Estimates, from a fitted model

# ML-estimated Debye temperature [K]; ML-estimated melting point [kelvins]; ML-estimated formation enthalpy [eV/atom]
SnTe2I: 140, 730, -0.24
Mn2.66Rh3.5Co1.5B2: 370, 1500, -0.35
germanium dichloride: 180, 420, -0.91
PdSn12Yb2: 190, 770, -0.37
Fe8Mn4Yb: 380, 1500, -0.05
K0.2Ba0.8Ru2Se2: 210, 1400, -0.77
ErPd2Al0.96In0.04: 240, 1700, -0.94
Bi0.94Si0.06: 110, 510, 0.03